Output of a DFT surrogate for materials that may not exist (not simulated directly).

Crystal & Space group & Case & Theory & Remark & Result \\
\hline
tetragonal Cu2Mo5Ir2O15 & P4mm & at T = 300 K & ML-r2SCAN meta-GGA & - & isochoric heat capacity 2.63 MJ/(m³ K) \\
cubic BaU3Sn8Pt3Au & I-43d & - & ML-r2SCAN meta-GGA & - & interband ε2 (1 eV) 35.8 \\
hexagonal Ti6Ru6GeAsP4 & P-62m & - & ML-r2SCAN+rVV10 & - & net magnetic moment 0.000 μB per atom \\
cubic Sn3FeTe4 & P-43m & at T = 300 K & ML-r2SCAN meta-GGA & - & median free path (heat carriers) 19.6 nm \\
monoclinic Ti4C2O & C2/m & - & ML-r2SCAN meta-GGA & - & reflectance (450 nm) 41.6 % \\
tetragonal YAm4V8In3O32 & I-4m2 & - & ML-r2SCAN meta-GGA & - & hole density of states mass 13.4 m_e \\
RbNdO2 & R-3m & at 300 K & ML-r2SCAN meta-GGA & - & lattice thermal conductivity in 100 nm grains 4.4 W/(m K) \\
C13H14CuN4O2S & P-1 & - & ML-r2SCAN+rVV10 shifted to the HSE06 gap & - & onset of direct absorption at 10 per μm 3.91 eV \\
orthorhombic Zr2CuAs & Pmma & - & ML-r2SCAN meta-GGA & - & lowest plasmon 17.1 eV \\
monoclinic Fe(NO3)3 & Cc & - & ML-r2SCAN meta-GGA & - & elastic constant (C12) 15 GPa \\
monoclinic CaAsS3 & C2/m & V_As, growth conditions giving the lowest defect formation energy & ML-r2SCAN with HSE06 band edges & further charges may be stable & formation energy with Fermi level at valence band top (charge +2) 0.33 eV \\
orthorhombic MgFeSe2 & Aem2 & - & ML-r2SCAN+rVV10 & - & zero point energy 31.7 meV/atom \\